Estimates for ideal, clean interfaces

Q: What does ML-predicted r²SCAN+rVV10 give for the Co$_2$AlSi$_2$(0001)/hexagonal MoS$_2$(0001) interface (remark: this method failed a lab check: work of separation)?
A: The interfacial work of separation is 0.37 J/m^2.

Task: estimate the ML-predicted r²SCAN+rVV10 result for the RuGa$_2$(001)/InSe(0001) [P$\bar{6}$m2] interface.
Answer: interfacial work of separation 0.67 J/m^2

Task: estimate the ML-predicted r²SCAN+rVV10 result for the ScNi$_2$(100)/La$_3$TaO$_7$(100) interface (remark: this method failed a lab check: work of separation).
Answer: interfacial work of separation 2.28 J/m^2

Task: estimate the ML-predicted r²SCAN+rVV10 result for the ScPt$_3$(100)/Cu$_2$ZnSnS$_4$(001) interface (remark: this method failed a lab check: work of separation).
Answer: interfacial work of separation 2.23 J/m^2

Task: estimate the ML-predicted r²SCAN+rVV10 result for the Ti$_2$O(10$\bar{1}$0)/GaF$_3$(01$\bar{1}$2) interface (remark: this method failed a lab check: work of separation).
Answer: interfacial work of separation 3 J/m^2

Q: What does ML-predicted r²SCAN+rVV10 give for the Nb$_3$Au(110)/ZnTe(110) interface (remark: this method failed a lab check: work of separation)?
A: The interfacial work of separation is 2.2 J/m^2.

Q: What does ML-predicted r²SCAN+rVV10 give for the NiAl(111)/YGe$_3$(001) interface?
A: The interfacial work of separation is 3.09 J/m^2.

Q: What does ML-predicted r²SCAN+rVV10 give for the TiH$_2$(101)/AcOCl(001) interface (remark: this method failed a lab check: work of separation)?
A: The interfacial work of separation is 0.26 J/m^2.

Task: estimate the ML-predicted r²SCAN+rVV10 result for Im-3m K(110) on Pnnm Zr2Se(010).
Answer: interfacial work of separation 0.84 J/m^2

Q: What does ML-predicted r²SCAN+rVV10 give for the TiN(001)/Nb$_2$O$_5$(100) (B-type pentoxide type) interface (remark: this method failed a lab check: a work of adhesion's change between two substrates)?
A: The interfacial work of separation is 1.58 J/m^2.

Q: What does ML-predicted r²SCAN+rVV10 give for the β-W(100)/YGa$_2$(0001) interface?
A: The interfacial work of separation is 3.53 J/m^2.

Q: What does ML-predicted r²SCAN+rVV10 give for the hexagonal C(0001)/SrSn(111) interface?
A: The interfacial work of separation is 0.32 J/m^2.

Task: estimate the ML-predicted r²SCAN+rVV10 result for the CoSi(111)/TiO$_2$(101) [I4$_1$/amd] interface (remark: this method failed a lab check: work of separation).
Answer: interfacial work of separation 1.34 J/m^2

Task: estimate the ML-predicted r²SCAN+rVV10 result for P63/mmc AuSn(10-10) on Fm-3m KF(100) (remark: this method failed a lab check: work of separation).
Answer: interfacial work of separation 0.28 J/m^2

Q: What does ML-predicted r²SCAN+rVV10 give for Pd(001) on ScN(001) (rock salt structure) (remark: this method failed its lab check)?
A: The interfacial work of separation is 2.07 J/m^2.

Q: What does ML-predicted r²SCAN+rVV10 give for the WSe$_2$(0001)/NaLuS$_2$(0001) interface?
A: The interfacial work of separation is 0.27 J/m^2.

Task: estimate the ML-predicted r²SCAN+rVV10 result for the NiAl(110)/MgTiO$_3$(0001) (ilmenite type) interface (remark: this method failed a lab check: a work of adhesion's change between two substrates).
Answer: interfacial work of separation 0.71 J/m^2

Q: What does ML-predicted r²SCAN+rVV10 give for the Pt$_3$Sn(111)/RhSi(110) (FeSi type) interface (remark: this method has passed no lab check, and failed one on pairs that react)?
A: The interfacial work of separation is 2.92 J/m^2.

Q: What does ML-predicted r²SCAN+rVV10 give for the Pd$_2$B(010)/Cu$_3$AsS$_4$(010) interface (remark: this method failed a lab check: work of separation)?
A: The interfacial work of separation is 1.37 J/m^2.

Q: What does ML-predicted r²SCAN+rVV10 give for C2/m Nb2Se(100) on P63/m Nb3S4(10-10)?
A: The interfacial work of separation is 2.17 J/m^2.

Task: estimate the ML-predicted r²SCAN+rVV10 result for the Co$_2$Al$_9$(001)/Au(111) interface.
Answer: interfacial work of separation 2.79 J/m^2

Task: estimate the ML-predicted r²SCAN+rVV10 result for the TiSe$_2$(0001)/Cu$_3$Al(100) interface.
Answer: interfacial work of separation 0.99 J/m^2

Q: What does ML-predicted r²SCAN+rVV10 give for the tetragonal HfO$_2$(101)/CrBr$_3$(0001) interface?
A: The interfacial work of separation is 0.34 J/m^2.

Q: What does ML-predicted r²SCAN+rVV10 give for the Nb(110)/PtIn$_2$(111) interface?
A: The interfacial work of separation is 2.53 J/m^2.

Task: estimate the ML-predicted r²SCAN+rVV10 result for the ZnV$_2$O$_6$(10$\bar{1}$)/Ba$_2$ZrO$_4$(110) interface.
Answer: interfacial work of separation 0.96 J/m^2

Q: What does ML-predicted r²SCAN+rVV10 give for the AlB$_2$(0001)/SrTa$_2$O$_6$(001) interface (remark: this method failed a lab check: work of separation)?
A: The interfacial work of separation is 1.24 J/m^2.

Task: estimate the ML-predicted r²SCAN+rVV10 result for Fm-3m Ca(111) on P-6m2 WC(10-11).
Answer: interfacial work of separation 2.37 J/m^2

Task: estimate the ML-predicted r²SCAN+rVV10 result for the MoP$_2$(010)/MgH$_2$(110) interface (remark: this method failed a lab check: work of separation).
Answer: interfacial work of separation 0.94 J/m^2

Q: What does ML-predicted r²SCAN+rVV10 give for the CaSO$_4$(010)/Ag$_2$O(100) interface?
A: The interfacial work of separation is 0.71 J/m^2.

Task: estimate the ML-predicted r²SCAN+rVV10 result for the TmTl(110)/YNi$_2$(100) interface.
Answer: interfacial work of separation 2.59 J/m^2

Task: estimate the ML-predicted r²SCAN+rVV10 result for Fm-3m ThSe(100) on I4/mmm Na4OI2(001) (remark: this method failed a lab check: work of separation).
Answer: interfacial work of separation 0.2 J/m^2

Task: estimate the ML-predicted r²SCAN+rVV10 result for the Mo$_3$Si(100)/Cs$_2$TeBr$_6$(100) interface (remark: this method failed a lab check: work of separation).
Answer: interfacial work of separation 0.57 J/m^2